## amorphous Al–La–O–N (40.2 at.% Al, 1.7 at.% La, 48.8 at.% O and 9.3 at.% N)
ML-r²SCAN+rVV10 results
remark: a learned potential made the glass
formation energy: -2.91 eV/atom

## TiSi2(010) (Cmcm) on an YZn(110) substrate
ML-r²SCAN+rVV10 results
remark: this method failed a lab check
work of separation: 3.21 J/m²

## Si0.46875Ge0.53125/Zn0.0625Mg0.9375S on Si0.75Ge0.25(001)
ML-HSE06 + SOC results
remark: this method failed a lab check
electron barrier from the first layer into the second: 0.39 eV

## Ce2BePd2F14 in P-31c
ML-r2SCAN results
formation energy: -3.08 eV per atom

## La2Al2SbP2Rh7(-122) slab in P-1
ML-r2SCAN results
surface energy: 1.39 J/m²

## RbLi3In2O5 in Cmcm
ML-HSE06 results
static dielectric constant: 11.4

## TiAl(101)/ThH2-structured Pt2Si(101)
ML-r²SCAN+rVV10 results
remark: this method failed a lab check
work of separation: 3.51 J/m²

## CaMgPd2In4(100) slab in Amm2
ML-RPBE results
adsorption energy of H by RPBE: -0.04 eV

## Cr(110)/olivine-structured BeAl2O4(100)
ML-r²SCAN+rVV10 results
remark: this method failed a lab check
work of separation: 1.92 J/m²

## Ca(111)/scheelite-structured HfGeO4(112)
ML-r²SCAN+rVV10 with HSE06 band edges results
electron barrier: 1.95 eV

## Al2HfSe5 in R3m, F_{Se} defect
ML-DD-RSH-CAM results
remark: further charges may be stable
transition level above valence band (+1/0): 1.47 eV

## amorphous Nb0.8Ta0.2O2.5 on a ML WSe2 substrate
ML-r²SCAN with hybrid band edges results
remark: a learned potential made the glass; this method failed a lab check
electron barrier: -0.43 eV